Machine-learning estimates for real and hypothetical materials (not simulated directly):

Within ML-r2SCAN+rVV10, RbK₂Ag₃P₂ [R3̄m] is found to have an estimated VBM–CBM gap of 1.42 eV.
Within ML-r2SCAN+rVV10, bilayer PbAs2Te4 (remark: this method failed a lab check) is found to have an ideal work of separation of 0.342 J/m².